Crystal	Symmetry	Method	Mean sound speed [km/s]
ordered Ba₀.₂₅Sr₀.₇₅S	P4/mmm, no. 123	ML-r2SCAN+rVV10	3.22
Nb8FeCu3Te8O40	P-1	ML-DFT (r2SCAN)	3.28
F₁₈Ir₂Sr₃Ti	P1, no. 1	ML-DFT (r2SCAN)	2.18
Sc2Co5CuB2	P4/mbm	ML-DFT (r2SCAN)	4.12
O₄SnTi	I4₁md, no. 109	ML-r2SCAN+U	4.74
Mg13Au2	P-1	ML-DFT (r2SCAN)	2.56
AsBa₆Ge₂O	Fm-3m, no. 225	ML-r2SCAN+rVV10	2.08
Lu2Zr4O11	C2/c	ML-DFT (r2SCAN)	3.67
Hg3O2Br2	P21/c	ML-DFT (r2SCAN)	1.31
Ca₂IrO₃	Immm, no. 71	ML-DFT (r2SCAN)	3.64
SrHf2WO8	Cmmm	ML-DFT (r2SCAN)	3.63
B₆Co₂Nd₅	R-3m, no. 166	ML-DFT (r2SCAN)	3.42
Ge₃Rh₇	C2/m, no. 12	ML-DFT (r2SCAN)	3.15
AlBa₂NiPt₄Y₂	Cm, no. 8	ML-DFT (r2SCAN)	1.84
NbO₃Sr	Imma, no. 74	ML-r2SCAN+U	4.00
Ba2Bi	I4/mmm	ML-r2SCAN+rVV10	1.78